Al0.55Ta0.29Si0.16Ox glass by ML-r2SCAN+rVV10 (remark: a learned potential made the glass) -> E 110 GPa
orthorhombic Cd6Ag5P in Immm, #71 by ML-DFT-r2SCAN -> predicted VBM–CBM gap 0.00 eV